Estimates for ideal, clean interfaces

Q: What does surrogate r²SCAN+rVV10 give for Fm-3m NaI(100) on P212121 BaGeO3(001)?
A: The W_sep is 0.49 J/m^2.

Q: What does surrogate r²SCAN+rVV10 give for I4/mcm W5Si3(110) on P21/m Nb2Se3(10-1)?
A: The W_sep is 1.54 J/m^2.

Q: What does surrogate r²SCAN+rVV10 give for TbZn (110) [Pm-3m]/BaTiO3 (110) [P4mm] (remark: this method failed a lab check: work of separation)?
A: The W_sep is 1.81 J/m^2.

Q: What does surrogate r²SCAN+rVV10 give for SiTe2 (01-11) [P-3m1]/Rh (100) [Fm-3m]?
A: The W_sep is 3.26 J/m^2.

Q: What does surrogate r²SCAN+rVV10 give for Cu (111) [Fm-3m]/MgGeO3 (110) [C2/c] (remark: this method failed a lab check: work of separation)?
A: The W_sep is 0.82 J/m^2.

Task: estimate the surrogate r²SCAN+rVV10 result for Pm-3m Ti3AlC(100) on Fm-3m Co2MnGa(110).
Answer: W_sep 4.06 J/m^2

Task: estimate the surrogate r²SCAN+rVV10 result for Ta6S (100) [C2/c]/NiSb2 (010) [Pnnm].
Answer: W_sep 2.51 J/m^2

Task: estimate the surrogate r²SCAN+rVV10 result for P4/mmm CoPt(101) on R-3m NaN3(11-20) (remark: this method failed a lab check: work of separation).
Answer: W_sep 0.63 J/m^2

Q: What does surrogate r²SCAN+rVV10 give for TaAs (103) [I41md]/MnPt (110) [P4/mmm]?
A: The W_sep is 2.74 J/m^2.

Q: What does surrogate r²SCAN+rVV10 give for TiRe (111) [Pm-3m]/Yb (100) [Fm-3m]?
A: The W_sep is 2.97 J/m^2.

Task: estimate the surrogate r²SCAN+rVV10 result for TiGa3 (101) [I4/mmm]/Al (111) [Fm-3m].
Answer: W_sep 2.43 J/m^2

Q: What does surrogate r²SCAN+rVV10 give for Hf3Al3C5 (0001) [P63/mmc]/InAs (110) [F-43m] (remark: this method failed a lab check: work of separation)?
A: The W_sep is 1.79 J/m^2.